Predictions of a model fitted to DFT for known or invented materials (not simulated directly)

[ML-DFT-r2SCAN] Ba3WN4 (space group I-43m): distance to the next valence band = 0.000 eV
[ML-DFT-r2SCAN] Ag2Fe(CO3)2 (space group #148): distance to the next valence band = 0.321 eV
[ML-r2SCAN+rVV10] K6Sn3P2S4 (space group P-4m2): distance to the next valence band = 0.113 eV
[ML-r2SCAN+rVV10] CaInClF2 (space group #11): distance to the next valence band = 0.702 eV
[ML-r2SCAN+rVV10] PbGa2Br4 (space group #65): distance to the next valence band = 1.323 eV
[ML-DFT-r2SCAN] Ba2CuPO (space group #11): distance to the next valence band = 0.164 eV
[ML-DFT-r2SCAN] Sr2NaSbO6 (space group #12): distance to the next valence band = 0.043 eV
[ML-r2SCAN+rVV10] Nb(HCl2)Cl4 (space group #5): distance to the next valence band = 0.040 eV
[ML-r2SCAN+rVV10] FrAgCu2Cl4 (space group #23): distance to the next valence band = 0.703 eV
[ML-r2SCAN+rVV10] Ge4H3N3O (space group #15): distance to the next valence band = 0.092 eV
[ML-DFT-r2SCAN] Na3PdBi3O8 (space group #12): distance to the next valence band = 0.373 eV
[ML-DFT-r2SCAN] SnSiSe3 (space group #9): distance to the next valence band = 0.256 eV
[ML-r2SCAN+rVV10] C16H34N6O4S2 (space group P-1): distance to the next valence band = 0.053 eV
[ML-r2SCAN+rVV10] RhICl2 (space group #12): distance to the next valence band = 0.274 eV
[ML-r2SCAN+rVV10] Ge13H9ClAu2N4 (space group #2): distance to the next valence band = 0.125 eV
[ML-DFT-r2SCAN] K2Tc3S6 (space group #15): distance to the next valence band = 0.014 eV
[ML-DFT-r2SCAN] KPaP2O8 (space group #164): distance to the next valence band = 0.003 eV
[ML-DFT-r2SCAN] Sc2O2S (space group #1): distance to the next valence band = 0.128 eV
[ML-r2SCAN+rVV10] Cs5Au4Cl (space group #71): distance to the next valence band = 0.602 eV
[ML-DFT-r2SCAN] Na2GdAtO6 (space group #225): distance to the next valence band = 0.007 eV
[ML-DFT-r2SCAN] Li6GeO4Cl2 (space group P21): distance to the next valence band = 0.002 eV
[ML-r2SCAN+rVV10] SrSn5H6S9 (space group #12): distance to the next valence band = 0.261 eV
[ML-r2SCAN+rVV10] Sc2PbSe4 (space group #227): distance to the next valence band = 0.006 eV
[ML-DFT-r2SCAN] Ca6Mg5Ga2Si11O36 (space group #1): distance to the next valence band = 0.012 eV